Learned estimates of DFT results:

Calculations on YB2(10-10) on LaYO3(100) with ML-r2SCAN+rVV10 (remark: this method failed a lab check) yield a work of separation (WoS) of 2.30 J/m².

With ML-r2SCAN+rVV10, we obtain for P42/ncm AuBr(001) on Pm-3m HoHg(100) (remark: this method failed a lab check) a work of separation (WoS) of 3.02 J/m².

Calculations on Ga(001) on AlInN2(010) [wurtzite (10-10)] with ML-r2SCAN+rVV10 (remark: this method failed a lab check) yield a work of separation (WoS) of 2.08 J/m².

With ML-r2SCAN+rVV10, we obtain for Pd(100) on TaB2(10-11) (remark: this method failed a lab check) a work of separation (WoS) of 4.06 J/m².

Calculations on SiGe(110) on BaSrTi2O6(100) [perovskite (110)] with ML-r2SCAN+rVV10 (remark: this method failed a lab check) yield a work of separation (WoS) of 1.71 J/m².

Calculations on Ag(111) on HfRu(100) with ML-r2SCAN+rVV10 (remark: this method failed a lab check) yield a work of separation (WoS) of 2.97 J/m².

Calculations on cubic C(110) on ZnSiAs2(101), coincidence cell 2 with ML-r2SCAN+rVV10 (remark: this method failed a lab check) yield a work of separation (WoS) of 1.96 J/m².

Calculations on Pnma Ni2Si(001) on Fd-3m YPt2(111) with ML-r2SCAN+rVV10 (remark: this method failed a lab check) yield a work of separation (WoS) of 3.78 J/m².

With ML-r2SCAN+rVV10, we obtain for CdSnAs2(101) on TiPtSn(100) (remark: this method failed a lab check) a work of separation (WoS) of 1.77 J/m².

With ML-r2SCAN+rVV10, we obtain for NiAl(110) on CdAs2(110) (remark: this method failed a lab check) a work of separation (WoS) of 1.31 J/m².

With ML-r2SCAN+rVV10, we obtain for P-3m1 Pr2O2S(0001) on F-43m GaAs(111)A, fit 2 (remark: this method failed a lab check) a work of separation (WoS) of 1.17 J/m².

With ML-r2SCAN+rVV10, we obtain for CrBr3(0001) on NiSi(011) (remark: this method failed a lab check) a work of separation (WoS) of 0.42 J/m².

Calculations on AgCuS(010) on K2UO4(001) with ML-r2SCAN+rVV10 (remark: this method failed a lab check) yield a work of separation (WoS) of 0.27 J/m².

With ML-r2SCAN+rVV10, we obtain for Ti5Si4(101) on CaS(100), coincidence cell 2 (remark: this method failed a lab check) a work of separation (WoS) of 0.99 J/m².

With ML-r2SCAN+rVV10, we obtain for Al2Ge2O7(11-1) on Si(110), coincidence cell 4 (remark: this method failed a lab check) a work of separation (WoS) of 1.47 J/m².

Calculations on C2/m Hf2Te(001) on Fm-3m PbS(110) with ML-r2SCAN+rVV10 (remark: this method failed a lab check) yield a work of separation (WoS) of 0.90 J/m².

Calculations on P-3m1 SnSe2(0001) on I41/amd ZrSiO4(110) with ML-r2SCAN+rVV10 (remark: this method failed a lab check) yield a work of separation (WoS) of 0.25 J/m².

With ML-r2SCAN+rVV10, we obtain for SiC(110) [F-43m] on InAs(111)A (remark: this method failed a lab check) a work of separation (WoS) of 1.74 J/m².

With ML-r2SCAN+rVV10, we obtain for PbS(100) on HfTe2(0001) (remark: this method failed a lab check) a work of separation (WoS) of 0.35 J/m².

Calculations on ZrTe(11-20) on AlInAs2(100) [zincblende (110)] with ML-r2SCAN+rVV10 (remark: this method failed a lab check) yield a work of separation (WoS) of 1.33 J/m².

With ML-r2SCAN+rVV10, we obtain for W2C(010) on YbIn(110) (remark: this method failed a lab check) a work of separation (WoS) of 3.21 J/m².

With ML-r2SCAN+rVV10, we obtain for SrTl(100) on MgRh2O4(100) (remark: this method failed a lab check) a work of separation (WoS) of 4.25 J/m².

With ML-r2SCAN+rVV10, we obtain for trigonal Si3N4(10-10) on AlInAs2(001) [zincblende (100)] (remark: this method failed a lab check) a work of separation (WoS) of 1.57 J/m².

Calculations on Pnma Ca2Sn(101) on Fd-3m C(111), fit 2 with ML-r2SCAN+rVV10 (remark: this method failed a lab check) yield a work of separation (WoS) of 3.39 J/m².